These calculated values have been blurred a little, so none is exact

β-Ga2O3 (space group C2/m), Ti on Ga's site next to Zr on Ga's site by approximate hybrid DFT (HSE06) -> binding energy (positive if they attract) (Ti_Ga(+1) + Zr_Ga(+1) → Ti_Ga–Zr_Ga(+2)) -0.5 eV
monoclinic HfO<sub>2</sub>, F on the O site neighboring In on the Hf site by approximate hybrid DFT (HSE06) -> binding energy (positive if they attract) (F_O(+1) + In_Hf(-1) → F_O–In_Hf(0)) 0.76 eV
wurtzite GaN, C on the N site neighboring a native Ga interstitial by approximate hybrid DFT (HSE06) -> binding energy (positive if they attract) (C_N(-1) + Ga_i(+1) → C_N–Ga_i(0)) 1.47 eV
4H-SiC, vanadium on the Si site neighboring the H interstitial by approximate hybrid DFT (HSE06) -> transition level above valence band (+1/0) 0.87 eV
m-ZrO<sub>2</sub>, F interstitial neighboring the H interstitial by approximate hybrid DFT (HSE06) (remark: F_i–H_i can rearrange into a lower defect; F_i(+1) can rearrange into a lower defect; F_i can rearrange into a lower defect) -> binding energy (positive if they attract) (Fermi level at the host's own trapped hole's level) -0.39 eV
α-quartz SiO2 (space group P3221), C on O's site next to Zr on Si's site by approximate hybrid DFT (HSE06) -> binding energy (positive if they attract) (between neutral defects) -0.77 eV
AlN (space group P6<sub>3</sub>mc), interstitial O (O<sub>i</sub>) diffusion, wurtzite, net charge 0 by approximate DFT (r2SCAN) -> migration barrier (in all three dimensions) 1.44 eV
Si (space group Fd-3m), interstitial Pd (Pd<sub>i</sub>) diffusion, diamond-cubic, net charge 0 by approximate hybrid DFT (HSE06) -> migration barrier (in all three dimensions) 0.55 eV